ML-r²SCAN+U gives Co4 O12 Sc3 Y1 (P63cm) an amorphous limit of the lattice thermal conductivity of 2.02 W/m-K.
ML-r²SCAN with HSE06 band edges gives a fluorine atom occupying a sulfur lattice site in B1 Cu1 S2 (I-42d) (in the growth limit that most favours this defect) (remark: further charges may be stable) a defect formation energy ΔHD,q (q = +1, EF = EV) of 0.76 eV.
ML-HSE06 predicts that a sulfur atom occupying a nitrogen lattice site in In1 Li3 N2 (P21/c) (remark: further charges may be stable) has a donor ionization energy (+1/0) of 0.03 eV.
ML-r²SCAN+rVV10 predicts that Cd(0001) on Pt2Si(101) (remark: this method failed a lab check) has a Young–Dupré contact angle of 1 °.